crystal  symmetry  theory  remark  maximum zone-center phonon frequency (no LO-TO splitting) [cm-1]
Ir1 Pt1  Pm-3m  ML-r2SCAN  without LO-TO splitting  150
potassium perrhenate (KReO4)  Amm2  ML-r2SCANh  without LO-TO splitting  1009
Be1 Cd1 S2  P-4m2  ML-r2SCAN  without LO-TO splitting  525
O3 Pt1 Se4 Sn3  C2/m  ML-r2SCAN+rVV10  without LO-TO splitting  612
Al1 Bi7 O28 Si8  C2  ML-r2SCAN  without LO-TO splitting  1074
Al2 Ba1 O6 Pb1  I4mm  ML-r2SCANh  without LO-TO splitting  784
Ga1 Li2 S6 Tl1 Zn3  I-42m  ML-r2SCAN  without LO-TO splitting  416
As1 Br1 Cl1 Sb1 Te2  P3m1  ML-r2SCAN+rVV10  without LO-TO splitting  231
Gd2Cr2O7  Fd-3m  ML-r2SCAN  without LO-TO splitting  691
Ca1 Mn1 O6 Tc2  P42/nmc  ML-r2SCAN+U  without LO-TO splitting  737
YAlN2  P3121  ML-r2SCAN  without LO-TO splitting  855
Co(C2H8N2)(C2S4)  P-1  ML-r2SCAN+rVV10  without LO-TO splitting  3523
SrAu2SiSeS3  P1  ML-r2SCAN+rVV10  without LO-TO splitting  495
Au1 La1 O2  Pnnm  ML-r2SCAN+rVV10  without LO-TO splitting  627
Bi1 Li1 O4 Pb2  Pmmn  ML-r2SCAN+rVV10  without LO-TO splitting  637
O7 Pa2 Po1  R-3m  ML-r2SCAN+U  without LO-TO splitting  687
Cu1 In31 O32  I4mm  ML-r2SCAN  without LO-TO splitting  593
In3 O4 V1  P63  ML-r2SCAN  without LO-TO splitting  804
POF  Pnma  ML-r2SCAN+rVV10  without LO-TO splitting  1029
Na2ZnMo6I2O22  Pbcn  ML-r2SCAN+U  without LO-TO splitting  997
ordered Hf0.5Ti0.5O2  I41/amd  ML-r2SCAN  without LO-TO splitting  873
Ac1 O6 Sc1 Te1  P312  ML-r2SCAN  without LO-TO splitting  689
vanadium(II) phosphate (V3(PO4)2)  P21/c  ML-r2SCAN+U  without LO-TO splitting  1137
O4 Ru1 Si1  Pmma  ML-r2SCANh  without LO-TO splitting  996
Bi2 Br1 O4 Tm1  P4/mmm  ML-r2SCAN  without LO-TO splitting  551
As2P4O15  P31c  ML-r2SCAN  without LO-TO splitting  1337
ordered AlCrSe1.5S1.5  P-1  ML-r2SCAN+rVV10  without LO-TO splitting  445
NiPdO3  R-3  ML-r2SCAN+U  without LO-TO splitting  619
strontium pyrophosphate (Sr2P2O7)  C2/c  ML-r2SCAN  without LO-TO splitting  1179
ordered Rb1.5K0.5CO3  P1  ML-r2SCAN+U  without LO-TO splitting  1427
Ho2S3  R-3c  ML-r2SCAN+rVV10  without LO-TO splitting  334
Fe1 O6 Sb1 Zr1  P42nm  ML-r2SCAN+U  without LO-TO splitting  784